Values estimated by a neural network for real and hypothetical materials (not first-principles results):

According to ML-r2SCAN, calcium rhodium boride (Ca3Rh7B2) (space group R-3m) has an unscreened free-carrier plasma energy ħω_p of 3.6 eV.
According to ML-r2SCAN, the Pd-Fe-Al compound PdFeAl5 (space group P4/mmm) has an unscreened free-carrier plasma energy ħω_p of 4.0 eV.
According to ML-r2SCAN+rVV10, copper manganese selenide (CuMnSe2) (space group P-4m2) has an unscreened free-carrier plasma energy ħω_p of 3.5 eV.
According to ML-r2SCAN, yttrium magnesium palladium germanide (Y2Mg3Pd2Ge) (space group Cm) has an unscreened free-carrier plasma energy ħω_p of 3.3 eV.
At the ML-r2SCAN level, AlIn6Ga2Ni8Ru4 (space group I4mm) shows an unscreened free-carrier plasma energy ħω_p of 3.3 eV.
At the ML-r2SCAN level, SrNi2In2 (space group I4/mmm) shows an unscreened free-carrier plasma energy ħω_p of 5.0 eV.
At the ML-r2SCAN level, the Zr-Ca-Al-In compound Zr2CaAl3In2 (space group P-4m2) shows an unscreened free-carrier plasma energy ħω_p of 3.7 eV.
At the ML-r2SCAN level, the Sc-Ir-Ga compound Sc2Ir3Ga5 (space group Pccm) shows an unscreened free-carrier plasma energy ħω_p of 2.1 eV.
At the ML-r2SCAN level, the Sr-La-Mg-In compound Sr2LaMg2In2 (space group R-3m) shows an unscreened free-carrier plasma energy ħω_p of 2.2 eV.
According to ML-r2SCAN+rVV10, silver gallium telluride (Ag4GaTe5) (space group I4/m) has an unscreened free-carrier plasma energy ħω_p of 4.7 eV.
At the ML-r2SCAN level, AgSi14In (space group P4/mmm) shows an unscreened free-carrier plasma energy ħω_p of 2.6 eV.
According to ML-r2SCAN, Al2AgZn (space group P4/mmm) has an unscreened free-carrier plasma energy ħω_p of 8.8 eV.
According to ML-r2SCAN, strontium indium silicide (Sr4InSi3) (space group Pmm2) has an unscreened free-carrier plasma energy ħω_p of 2.1 eV.
At the ML-r2SCAN level, platinum carbide (Pt3C) (space group P6322) shows an unscreened free-carrier plasma energy ħω_p of 5.1 eV.
According to ML-r2SCAN, the Ni-Cu-Y compound Ni2Cu7Y3 (space group P2/m) has an unscreened free-carrier plasma energy ħω_p of 4.0 eV.
At the ML-r2SCAN level, Rh4Sr2GeP3 (space group P-4m2) shows an unscreened free-carrier plasma energy ħω_p of 3.8 eV.
According to ML-r2SCAN, yttrium copper germanide (Y8CuGe5) (space group I-4) has an unscreened free-carrier plasma energy ħω_p of 1.4 eV.
According to ML-r2SCAN, the Mn-Cr-Ru compound Mn5CrRu4 (space group P4/mmm) has an unscreened free-carrier plasma energy ħω_p of 4.4 eV.
At the ML-r2SCAN level, Zr2V2SbPd27C4 (space group P-3m1) shows an unscreened free-carrier plasma energy ħω_p of 2.3 eV.
According to ML-r2SCAN+rVV10, Li5Sr8Sb3N5 (space group Pmma) has an unscreened free-carrier plasma energy ħω_p of 1.5 eV.
According to ML-r2SCAN, Cu2Fe3Nb3Hf3Ca5 (space group P4mm) has an unscreened free-carrier plasma energy ħω_p of 2.6 eV.
At the ML-r2SCAN level, U10PSeS5O5 (space group Cmce) shows an unscreened free-carrier plasma energy ħω_p of 1.1 eV.
According to ML-r2SCAN, the Ir-Rh-Pd compound Ir2Rh3Pd4 (space group C2/m) has an unscreened free-carrier plasma energy ħω_p of 5.3 eV.
According to ML-r2SCAN, the Mn-Ga-Ag-Ru compound Mn11Ga8Ag2Ru (space group P-3m1) has an unscreened free-carrier plasma energy ħω_p of 3.1 eV.